Approximate values from a learned model for real and hypothetical materials:

According to ML-HSE06 with spin–orbit coupling, Al0.75Ga0.25As/In0.5Ga0.5P on Ge(110) (remark: this method failed a lab check) has an electron barrier from the first layer into the second of -0.1 eV. At the ML-HSE06 with spin–orbit coupling level, the Ga0.9375Al0.0625As/Ge0.3125Si0.6875 interface, strained to Ge (110) (remark: this method failed a lab check) shows an electron barrier from the first layer into the second of -0.3 eV. At the ML-HSE06 with spin–orbit coupling level, the Si/Ge0.53125Si0.46875 interface, strained to GaAs (001) (remark: this method failed a lab check) shows an electron barrier from the first layer into the second of 0.5 eV. At the ML-HSE06 with spin–orbit coupling level, the Ga0.5625In0.4375As/In0.6875Ga0.3125As0.5Sb0.5 interface, strained to InAs (001) (remark: this method failed a lab check) shows an electron barrier from the first layer into the second of 0.2 eV.